Rough figures, taken from calculations and perturbed at random.

For a defect pair of an oxygen-on-nitrogen substitution and a magnesium-on-aluminum substitution in 2H-AlN, the pairing energy for neutral defects (isolated defects minus complex) expected from approximate HSE06 is 5.8 eV.
Using approximate HSE06, we find that the pairing energy for neutral defects (isolated defects minus complex) for C on O's site next to Nb on Hf's site in monoclinic HfO2 (P21/c) is about 1.8 eV.
The value we adopt for the approximate HSE06 pairing energy for neutral defects (isolated defects minus complex) of a defect pair of a silicon-on-gallium substitution and a beryllium-on-gallium substitution in CuAu-I ordered GaInAs₂ (P-4m2, ordered arrangement of the alloy atoms) (remark: Be_Ga–Si_Ga(0) can rearrange into a lower defect) is 0.94 eV.
Here the pairing energy for neutral defects (isolated defects minus complex) for a defect pair of an yttrium-on-hafnium substitution and a boron-on-silicon substitution in HfSiO₄ (I4₁/amd) is given by approximate HSE06 as 1.3 eV.
Note on a defect pair of a titanium-on-hafnium substitution and a fluorine-on-oxygen substitution in monoclinic HfO₂ (P2₁/c): pairing energy for neutral defects (isolated defects minus complex) with approximate HSE06 is 1.9 eV.
[approximate HSE06] The pairing energy for neutral defects (isolated defects minus complex) for a defect pair of a silicon-on-gallium substitution and an oxygen-on-phosphorus substitution in zinc-blende GaP is 1.80 eV.
The entry for Ag on Zn's site next to Mg on Zn's site in wurtzite ZnO (P63mc) records the approximate HSE06 pairing energy for neutral defects (isolated defects minus complex) as 0.3 eV.
Entry for a defect pair of a titanium-on-silicon substitution and a phosphorus-on-silicon substitution in beta-Si₃N₄: approximate HSE06 pairing energy for neutral defects (isolated defects minus complex) = about 2.7 eV.
The approximate HSE06 data give the pairing energy for neutral defects (isolated defects minus complex) for a germanium divacancy in zinc-blende SiGe (F-43m, ordered arrangement of the alloy atoms) (remark: v_Ge–v_Ge(0) can rearrange into a lower defect; v_Ge(0) can rearrange into a lower defect) as 2.20 eV.
